Surrogate-model predictions

{"compound": "cubic Y2O3", "system": "Si on Y's site next to Ti on Y's site", "method": "ML-estimated HSE06", "stabilization energy of the pair in Si_Y(+1) + Ti_Y(0) → Si_Y–Ti_Y(+1) [eV]": 0.53}
{"compound": "wurtzite AlN", "space_group": "P63mc", "system": "K_i interstitial beside an oxygen atom occupying a nitrogen site", "method": "surrogate HSE06", "stabilization energy of the pair in O_N(+1) + K_i(+1) → O_N–K_i(+2) [eV]": -0.56}
{"compound": "zinc-blende ZnTe", "system": "Sn at a Zn site next to an extra, interstitial Mn atom", "method": "ML-predicted HSE06", "neutral complex dissociation energy [eV]": 0.35}
{"compound": "fluorite CeO2", "system": "one Al atom in place of a host Ce atom and B occupying one Ce site on neighbouring sites", "method": "ML-estimated HSE06", "binding energy (positive if they attract) (between neutral defects) [eV]": 1.14}
{"compound": "rhombohedral LaAlO3", "system": "nitrogen in place of one oxygen atom beside germanium substituting for aluminum", "method": "ML-HSE06", "energy lowering upon pairing, Ge_Al(0) + N_O(-1) → Ge_Al–N_O(-1) [eV]": 0.27}
{"compound": "litharge-type SnO", "system": "Sc occupying one Sn site with substitutional C on the Sn site as its nearest neighbour", "method": "surrogate HSE06", "charge-neutral pair binding energy [eV]": 0.72}
{"compound": "bixbyite In2O3", "system": "S on O's site next to interstitial H", "method": "ML-HSE06", "binding energy evaluated at mid-gap [eV]": -0.33}
{"compound": "orthorhombic Si2N2O", "system": "substitutional F on the N sublattice paired with interstitial K", "method": "estimated HSE06", "complex binding energy with E_F at the valence band's top [eV]": -1.16}
{"compound": "baddeleyite-type HfO2", "system": "Y on Hf's site next to interstitial Li", "method": "ML-estimated HSE06", "binding energy (positive if they attract) (Fermi level at the host's own trapped hole's level) [eV]": -0.01}
{"compound": "monoclinic ZrO2", "space_group": "P21/c", "system": "Sb on the Zr site paired with the O vacancy", "method": "ML-estimated HSE06", "complex binding energy with E_F at mid-gap [eV]": -0.11}
{"compound": "germanium", "system": "Zn_Ge substitution paired with interstitial N", "method": "surrogate HSE06", "energy released by the reaction Zn_Ge(-2) + N_i(+1) → Zn_Ge–N_i(-1) [eV]": 1.08}
{"compound": "zinc-blende CdTe", "space_group": "F-43m", "system": "vacancy of Cd next to interstitial vanadium (V, which isn't a vacancy)", "method": "ML-predicted hybrid DFT (HSE06)", "pair binding energy for neutral defects (positive = bound) [eV]": 2.56}
{"compound": "α-quartz SiO2", "space_group": "P3221", "system": "nearest-neighbour configuration of an extra C atom between lattice sites and the Lu_Si substitutional defect", "method": "ML-HSE06", "equilibrium binding energy at the conduction band's bottom [eV]": -0.53}
{"compound": "ZrSiO4", "space_group": "I41/amd", "system": "nearest-neighbor pair of Sc on the Zr site and Ag substituting for Si", "method": "surrogate HSE06", "charge-neutral pair binding energy [eV]": 0.85}
{"compound": "β-Ga2O3", "system": "complex of lanthanum at a gallium site and a hydrogen atom at an interstitial site", "method": "ML-predicted HSE06", "binding energy (positive if they attract) (La_Ga(0) + H_i(+1) → La_Ga–H_i(+1)) [eV]": 0.18}
{"compound": "cubic ZnS", "system": "nearest-neighbor pair of tantalum in place of one zinc atom and silver replacing a zinc atom", "method": "ML-HSE06", "pair binding energy for a Fermi level at the valence band's top [eV]": 0.15}
{"compound": "wurtzite ZnO", "system": "Mg on the Zn sublattice with In on the Zn sublattice as its nearest neighbour", "method": "ML-HSE06", "binding energy when E_F lies at the conduction band's bottom [eV]": -0.01}
{"compound": "2H-WS2", "system": "nearest-neighbor pair of a N_i interstitial and zirconium replacing a tungsten atom", "method": "estimated HSE06", "charge-neutral pair binding energy [eV]": 1.58}
{"compound": "hexagonal La2O3", "space_group": "P-3m1", "system": "Hf at a site normally held by La paired with a single In atom replacing La at nearest-neighbour distance", "method": "estimated HSE06", "pair binding energy (Hf_La(-1) + In_La(-2) → Hf_La–In_La(-3)) [eV]": 0.22}
{"compound": "InGaZnO4", "space_group": "P2/m", "system": "Be replacing an In atom next to Sn at a Zn site, an ordered alloy", "method": "estimated HSE06", "equilibrium binding energy at the valence band's top [eV]": -0.11}
{"compound": "diamond cubic Si", "system": "first-neighbour pair formed by one Cr atom in an interstitial position and the Ni_i defect", "method": "estimated HSE06", "neutral-state association energy [eV]": 0.3}
{"compound": "α-Al2O3", "space_group": "R-3c", "system": "1NN complex of a single Fe interstitial with the Ga-on-O substitution", "method": "estimated HSE06", "binding energy of the neutral pair [eV]": 2.57}
{"compound": "3C-SiC", "system": "Cl_C-Mn_i complex", "method": "ML-predicted HSE06", "binding energy of the +1 complex [eV]": 0.83}
{"compound": "rock-salt MgO", "system": "nearest-neighbor pair of a Li_Mg substitution and Fe on the Mg site", "method": "ML-estimated HSE06", "binding energy (positive if they attract) (Fermi level at the conduction band's bottom) [eV]": -0.37}